Estimates, from a fitted model

ML-estimated fundamental gap [eV]:
LiNa2NdTe3 | 1.80
Na2HfSe2O6F2 | 4.81
K3P5O14 | 7.25
CoC0.99S0.93O0.99I0.07 | 2.31
Tl2Zn0.75Hg0.25SnTe4 | 0.61
potassium zinc oxide K2ZnO2 | 3.73
Sn0.53Ge0.47Se | 0.95
DyBe6P5 | 0.70
HfSe1.68Te0.32 | 0.74
tin cobalt oxide Sn0.84Co0.16O2 (P42/mnm, No. 136) | 3.18
copper gallium indium telluride CuGa0.56In0.44Te2 | 1.14
Pb0.82Sn0.18Se | 0.05
SmB(AsS4)2 | 2.35
cesium sodium tin fluoride Cs0.75Na0.25Sn2F5 (I4/mcm, No. 140) | 4.50
Al0.34Ga1.22Sc0.3Fe0.14O3 | 3.77
CsCl0.95Br0.05O3 (P213, No. 198) | 7.26
NiO0.98F0.02 | 3.86
terbium dysprosium sulfide TbDyS3 | 2.24
Ga2GeO3 | 2.58
Rb3HoSi2O7 | 5.70
Cs2SnI5.5Cl0.5 | 1.28
KSbTe3 | 0.82
K0.4Na1.6ZrGe3O10 (P212121, No. 19) | 5.04
zinc magnesium gallium oxide Zn0.79Mg0.21Ga2O4 (Fd-3m, No. 227) | 4.67